1. ZrPt3 deposited on N-terminated diamond(001): ML-r²SCAN with HSE06 band edges (remark: this method failed a lab check) electron barrier 3.42 eV
2. PdIn deposited on diamond(001): ML-r²SCAN with HSE06 band edges (remark: this method failed a lab check) electron barrier 4.51 eV
3. Pt7Cu deposited on AlGaSb2(001): ML-r²SCAN with HSE06 band edges (remark: this method failed a lab check) electron barrier 0.55 eV
4. Ti3Ir deposited on O-terminated diamond(110): ML-r²SCAN with HSE06 band edges (remark: this method failed a lab check) electron barrier 3.15 eV
5. YSi on Ge(110): ML-r²SCAN with HSE06 band edges (remark: this method failed a lab check) electron barrier 0.56 eV
6. Ti5Ge3 on 4H-SiC(0001): ML-r²SCAN with HSE06 band edges (remark: this method failed a lab check) electron barrier 0.93 eV
7. Ni2In deposited on AlGaN2(000-1): ML-r²SCAN with HSE06 band edges (remark: this method failed a lab check) electron barrier 2.75 eV
8. Ti3Pd5 deposited on GaN(0001): ML-r²SCAN with HSE06 band edges (remark: this method failed a lab check) electron barrier 0.56 eV
9. ZrPd3 on InGaAs2(110): ML-r²SCAN with HSE06 band edges (remark: this method failed a lab check) electron barrier -0.05 eV
10. VPt3 on AlGaN2(10-10): ML-r²SCAN with HSE06 band edges (remark: this method failed a lab check) electron barrier 1.85 eV
11. ScPd2Ga on CdTe(001): ML-r²SCAN with HSE06 band edges (remark: this method failed a lab check) electron barrier 0.20 eV
12. NbNi3 deposited on In2AsP(001): ML-r²SCAN with HSE06 band edges (remark: this method failed a lab check) electron barrier 0.02 eV
13. Zr3Fe deposited on Si(111), with interfacial Ir: ML-r²SCAN with HSE06 band edges (remark: this method failed a lab check) electron barrier 0.34 eV
14. VPd2 deposited on SiGe(001): ML-r²SCAN with HSE06 band edges (remark: this method failed a lab check) electron barrier 0.75 eV
15. Nb3Te on InAlAs2(001): ML-r²SCAN with HSE06 band edges (remark: this method failed a lab check) electron barrier 0.55 eV
16. HfB2 deposited on diamond(111): ML-r²SCAN with HSE06 band edges (remark: this method failed a lab check) electron barrier 4.35 eV
17. Zr2Si on ZnO(0001): ML-r²SCAN with HSE06 band edges (remark: this method failed a lab check) electron barrier -0.54 eV
18. Hf5Sn3 deposited on InGaAs2(001): ML-r²SCAN with HSE06 band edges (remark: this method failed a lab check) electron barrier -0.08 eV
19. NbAu2 deposited on SiGe(110): ML-r²SCAN with HSE06 band edges (remark: this method failed a lab check) electron barrier 0.71 eV
20. Ni3Si deposited on AlGaAs2(001): ML-r²SCAN with HSE06 band edges (remark: this method failed a lab check) electron barrier 0.94 eV
21. K on GaN(000-1): ML-r²SCAN with HSE06 band edges (remark: this method failed a lab check) electron barrier 2.65 eV
22. V5Si3 deposited on GaN(10-10): ML-r²SCAN with HSE06 band edges (remark: this method failed a lab check) electron barrier 0.82 eV
23. YSe deposited on AlGaN2(000-1): ML-r²SCAN with HSE06 band edges (remark: this method failed a lab check) electron barrier 1.44 eV
24. IrGa deposited on AlGaAs2(001): ML-r²SCAN with HSE06 band edges (remark: this method failed a lab check) electron barrier 0.90 eV
25. V3Rh on InAs(110): ML-r²SCAN with HSE06 band edges (remark: this method failed a lab check) electron barrier -0.43 eV
26. Pt3Te4 deposited on 4H-SiC(0001): ML-r²SCAN with HSE06 band edges (remark: this method failed a lab check) electron barrier 1.14 eV
27. Ni2Si deposited on AlGaN2(000-1): ML-r²SCAN with HSE06 band edges (remark: this method failed a lab check) electron barrier 1.82 eV
28. HfW2 deposited on c-BN(001): ML-r²SCAN with HSE06 band edges (remark: this method failed a lab check) electron barrier 3.36 eV
29. NbIr deposited on InAlAs2(001): ML-r²SCAN with HSE06 band edges (remark: this method failed a lab check) electron barrier 0.53 eV
30. RhGa on diamond(001): ML-r²SCAN with HSE06 band edges (remark: this method failed a lab check) electron barrier 4.59 eV
31. PdZn deposited on CdTe(110): ML-r²SCAN with HSE06 band edges (remark: this method failed a lab check) electron barrier 0.18 eV
32. La2Sb deposited on InGaAs2(001): ML-r²SCAN with HSE06 band edges (remark: this method failed a lab check) electron barrier -0.42 eV